Machine-learning estimates, not calculations

ML-HSE06 run on wurtzite AlN [P63mc], Ca on Al's site next to Mn on Al's site (remark: shallow levels aren't counted) finished: E(+2/+1) − E_VBM = 0.1 eV
ML-predicted HSE06 run on beta-Si3N4, La on Si's site next to Si on N's site (remark: shallow levels aren't counted) finished: transition level for +3/+2 relative to the VBM = 1.07 eV
estimated HSE06 run on α-quartz SiO2, nearest-neighbor pair of a nitrogen interstitial and niobium in place of one silicon atom (remark: shallow levels aren't counted) finished: transition level above valence band (0/-1) = 6.23 eV
ML-predicted HSE06 run on α-Al2O3 [R-3c], Ge_Al substitution next to a cobalt atom at an interstitial site (remark: shallow levels aren't counted) finished: thermodynamic charge transition level (+3/+2) from the valence band = 2.73 eV
ML-HSE06 run on HfO2 [Pca21], lutetium replacing a hafnium atom next to molybdenum at a hafnium site (remark: shallow levels aren't counted) finished: location of ε(-5/-7) above the valence band edge = 6.03 eV
ML-predicted HSE06 run on monoclinic ZrO2, F interstitial paired with substitutional Be on the Zr site at nearest-neighbour distance (remark: shallow levels aren't counted) finished: position of the -1/-3 level above the VBM = 2.29 eV
ML-predicted HSE06 run on wurtzite GaN [P63mc], complex of copper at a gallium site and a zinc atom occupying a gallium site (remark: shallow levels aren't counted) finished: +1/0 ionization level above the VBM = 0.02 eV
ML-predicted HSE06 run on 4H-SiC, nearest-neighbor pair of a Ni atom at an interstitial site and Mg in place of one Si atom (remark: shallow levels aren't counted) finished: ε(+1/0) − E_V = 0.25 eV
ML-predicted HSE06 run on diamond cubic Si, nearest-neighbour configuration of an interstitial Cl atom and one Na atom in an interstitial position (remark: shallow levels aren't counted) finished: +1/0 level, VBM-referenced = 0.86 eV
ML-HSE06 run on monoclinic Ga2O3, 1NN complex of C on the O sublattice with Mn at an interstitial site (remark: shallow levels aren't counted) finished: (+6/+5) level measured from the valence band maximum = 1.52 eV
surrogate HSE06 run on zinc-blende GaAs, Zr on Ga's site next to interstitial H (remark: shallow levels aren't counted) finished: +2/0 ionization level above the VBM = 0.39 eV
ML-predicted HSE06 run on bulk hexagonal BN, Cl atom occupying a N site paired with a Cl atom occupying a N site (remark: shallow levels aren't counted) finished: transition level above valence band (+4/+2) = 2.09 eV
ML-HSE06 run on HfZrO4 [Pc], one P atom in place of a host Zr atom with a single N atom replacing O as its nearest neighbour, an ordered alloy (remark: shallow levels aren't counted) finished: ε(+6/+4) above the valence band maximum = 1.09 eV
ML-estimated HSE06 run on wurtzite ZnO, one Ta atom in place of a host Zn atom immediately neighbouring the Cl-on-O substitution (remark: shallow levels aren't counted) finished: energy of the +4/+3 transition above the valence band top = 1.43 eV
ML-estimated HSE06 run on zinc-blende ZnS [F-43m], Sb on the Zn site paired with a Na atom at an interstitial site (remark: shallow levels aren't counted) finished: transition level for +2/+1 relative to the VBM = 1.94 eV
ML-estimated HSE06 run on rutile TiO2 [P42/mnm], calcium substituting for titanium next to a Nb_Ti substitution (remark: shallow levels aren't counted) finished: +1/-1 ionization level above the VBM = 0.5 eV
estimated HSE06 run on cubic Y2O3, C_O substitution paired with an Y vacancy (remark: shallow levels aren't counted) finished: E(+1/0) − E_VBM = 3.42 eV
ML-estimated HSE06 run on ceria (CeO2) [Fm-3m], complex of a N_O substitution and substitutional N on the O sublattice (remark: shallow levels aren't counted) finished: E(+6/+4) − E_VBM = 0.86 eV
estimated HSE06 run on bixbyite In2O3 [Ia-3], nearest-neighbour pair of a vacancy on the O sublattice and Si occupying one O site (remark: shallow levels aren't counted) finished: +8/+6 ionization level above the VBM = 0.78 eV